Estimated by a model fitted to DFT

P4$_2$/mnm ZnF$_2$ (100)/P6$_3$/mmc BaAgP (0001) stack / surrogate r²SCAN+rVV10 / ideal work of separation (W$_{sep}$): 0.65 J m⁻²
P6$_3$/mmc Tm (0001)/Pm$\bar{3}$m YAg (111) stack / surrogate r²SCAN+rVV10 / ideal work of separation (W$_{sep}$): 2.46 J m⁻²
Fm-3m Rh(111) on R-3m KHoS2(10-14) / surrogate r²SCAN+rVV10 (remark: this method failed a lab check: work of separation) / ideal work of separation (W$_{sep}$): 1.68 J m⁻²
I4/mcm Co$_2$B (211)/P4/mmm FePd (101) stack / surrogate r²SCAN+rVV10 / ideal work of separation (W$_{sep}$): 3.73 J m⁻²
P6$_3$/mmc LiO (0001)/Imma Zn$_2$SnO$_4$ (101) [spinel (111)] stack / surrogate r²SCAN+rVV10 / ideal work of separation (W$_{sep}$): 1.86 J m⁻²
R-3m PtCoO2(01-12) on P21/m Ta2Se3(10-1) / surrogate r²SCAN+rVV10 / ideal work of separation (W$_{sep}$): 0.68 J m⁻²
Pm$\bar{3}$m BaNbO$_3$ (110)/P4/mmm TiAlN$_2$ (001) [rock salt (100)] stack / surrogate r²SCAN+rVV10 / ideal work of separation (W$_{sep}$): 1.7 J m⁻²
Im-3m Li(100) on P4/mbm RbAlF4(001) / surrogate r²SCAN+rVV10 (remark: this method failed a lab check: work of separation) / ideal work of separation (W$_{sep}$): 0.24 J m⁻²
Li (110) on top of BeAl$_2$O$_4$ (100) / surrogate r²SCAN+rVV10 (remark: this method failed a lab check: a work of adhesion's change between two substrates) / separation work: 2.08 J m⁻²
P4/mbm Ta$_3$B$_2$ (100)/I4$_1$/amd YSi$_2$ (001) stack / surrogate r²SCAN+rVV10 / ideal work of separation (W$_{sep}$): 3.54 J m⁻²
Fm$\bar{3}$m Co$_2$MnGe (110)/R$\bar{3}$ Pd$_{20}$Te$_7$ (01$\bar{1}$2) stack / surrogate r²SCAN+rVV10 / ideal work of separation (W$_{sep}$): 2.89 J m⁻²
Pm$\bar{3}$m HoRh (111)/Cmcm ZrTe$_5$ (010) stack / surrogate r²SCAN+rVV10 / ideal work of separation (W$_{sep}$): 1.86 J m⁻²